A fitted model's guesses for materials that may not exist (not first-principles results).

According to ML-r2SCAN, the (110) surface plane of LiBaNpN₃ (#63) (from the bulk band edges) has an ionization potential of 2.37 eV. According to ML-HSE06, the (100) surface plane of SrSe₃ (#113) (from the bulk band edges) has an ionization potential of 6.19 eV. According to ML-r2SCAN+rVV10, the (120) surface plane of GeS₂ (#29) (from the bulk band edges) has an ionization potential of 6.73 eV. According to ML-r2SCAN, the (110) surface of Cu2GaAlTe4 (Pmn21) (from the bulk band edges) has an ionization potential of 4.67 eV. At the ML-HSE06 level, the (010) surface plane of LiCaAsO₄ (#62) (from the bulk band edges) shows an ionization potential of 7.63 eV. At the ML-HSE06 level, the (11-2) surface plane of Li₆Sc₃Sb₇Ir₃RhSe₁₆ (#7) (from the bulk band edges) shows an ionization potential of 5.14 eV. According to ML-r2SCAN, the (001) surface plane of CuMo₂O₄ (#15) (from the bulk band edges) has an ionization potential of 4.64 eV. According to ML-r2SCAN, the (201) surface plane of La₂GeSe₅ (#62) (from the bulk band edges) has an ionization potential of 4.96 eV.